Surrogate-model predictions

formula  symmetry  system  theory  migration barrier [eV]
SiC  P63mc  Cl migration by the vacancy mechanism, 4H, on C's site, paired with a vacancy of C, charge -1  estimated r²SCAN  3.74